- In2NbPd3 in P6/mmm, (0001)-oriented surface: ML-r2SCAN meta-GGA E_vac − EF 4.28 eV
- ZnGeAsP in Cc, V on As's site: ML-HSE06 hybrid DFT (remark: further charges may be stable) (0/-1) CTL above the VBM 0.67 eV